Rough figures, taken from calculations and perturbed at random.

Based on approximate r2SCAN, the partitioning energy (bulk In0.5Al0.5As minus bulk InP) for Mg in place of Al or In at the interface of In0.5Al0.5As on InP(001) (1.43×10¹⁴ per cm²) is estimated at about 0.03 eV.
The E_bind (neutral defects, positive = bound) for a nearest-neighbor Ag_Cd–Na_Cd pair in zinc-blende cadmium telluride (#216), according to approximate HSE06, is 0.7 eV.
Our approximate r2SCAN estimate of the unrelaxed W_ad for a film of largely disordered AgOs on ZrO2, with 2 O/nm² at the interface (remark: a learned potential made the glass) is 2.0 J/m^2.
Going by approximate r2SCAN, the unrelaxed W_ad for a film of NbZr on ZrO2 (remark: a learned potential made the glass) should be about 3.7 J/m^2.
